- ordered Zr0.75Ti0.25O2 (space group P-43m, cubic): ML-DFT (PBEsol) high-frequency relative permittivity 6.0
- ordered MgGeSb1.5P0.5 (space group C2, monoclinic): ML-r2SCAN meta-GGA r2SCAN electronic dielectric constant 12
- Ca2NbZnPO8 (space group C2): ML-HSE06 hybrid DFT high-frequency relative permittivity 3.3
- Bi2IrRhHf2 (space group Pm, monoclinic): ML-HSE06 hybrid DFT high-frequency relative permittivity 17
- MgNiP2O7 (space group P-1, triclinic): ML-PBEsol+U high-frequency relative permittivity 3.1
- MgSi2O5 (space group Pnna, orthorhombic): ML-r2SCAN meta-GGA high-frequency relative permittivity 2.4
- Al2CuB4O10 (space group P21/c): ML-HSE06 hybrid DFT high-frequency relative permittivity 3.1
- MnNaAs (space group P4/nmm, tetragonal): ML-HSE06 hybrid DFT high-frequency relative permittivity 7.9
- RhAs2 (space group P21/c): ML-r2SCAN meta-GGA high-frequency relative permittivity 23
- ScFe15O24 (space group R-3, rhombohedral): ML-HSE06 hybrid DFT high-frequency relative permittivity 5.6
- In3CrAl3P3F21 (space group C2, monoclinic): ML-r²SCAN+U and HSE06 high-frequency relative permittivity 2.4
- NbRhRa2O6 (space group Fm-3m, cubic): ML-PBEsol+U high-frequency relative permittivity 7.4